Approximate values: calculated results with some random noise added.

Note that the approximate r²SCAN+rVV10 with HSE06 band edges conduction offset (film less substrate) for an orthorhombic AlInN2(010) [wurtzite (10-10)]/4H SiC(11-20) stack is -1.36 eV.
The approximate r²SCAN with HSE06 band edges result for the hole barrier of Sc3Si5 on top of Si(100), with Se segregated at the interface (remark: this method failed its lab check) is about 1.24 eV.
Applied to a missing boron atom (V_B) in cubic BN, approximate HSE06 gives the transition level above valence band (0/-1) as 2.44 eV.
As for substitutional As on Si site 1 of plane 4, with 4 Si nearest neighbors, in sample 14 of an amorphous Ti0.50Si0.50 contact to Si, the shift of the electron barrier with approximate r²SCAN (VASP, relaxed, k points: 4) comes out at -0.40 eV.
Estimated conduction offset (film less substrate) for R-3m SnSb2Te4(0001) on C2/c ZrMo2O8(20-1) (approximate r²SCAN+rVV10 with HSE06 band edges): -0.9 eV.
[approximate PBE0] The transition level above valence band (+2/+1) for the carbon–strontium complex (C_O–Sr_Hf) in monoclinic HfO2 (P21/c) (remark: the host may rearrange around C_O–Sr_Hf(+1)) is about 4.21 eV.
